{"compound": "Ba3Al12Se20", "space_group": "Pmn21", "method": "ML-DFT-r2SCAN", "bulk modulus [GPa]": 31}
{"compound": "tetragonal Au4Cu", "space_group": "I4/mmm, tetragonal", "method": "ML-DFT-r2SCAN", "bulk modulus [GPa]": 152}
{"compound": "tetragonal barium monofluoride", "space_group": "P4/nmm, tetragonal", "method": "ML-r²SCAN+rVV10", "bulk modulus [GPa]": 26}
{"compound": "ZnZr4N3", "space_group": "Cmce", "method": "ML-DFT-r2SCAN", "bulk modulus [GPa]": 190}
{"compound": "monoclinic WNi4Se2O13", "space_group": "Cm, monoclinic", "method": "ML-DFT-r2SCAN", "bulk modulus [GPa]": 106}
{"compound": "cubic NiNa4F7", "space_group": "F-43m, cubic", "method": "ML-DFT-r2SCAN", "bulk modulus [GPa]": 46}
{"compound": "tetragonal Al6MoNb", "space_group": "P4/mmm, tetragonal", "method": "ML-DFT-r2SCAN", "bulk modulus [GPa]": 142}
{"compound": "orthorhombic Sn4Ho3Li4", "space_group": "Immm, orthorhombic", "method": "ML-DFT-r2SCAN", "bulk modulus [GPa]": 56}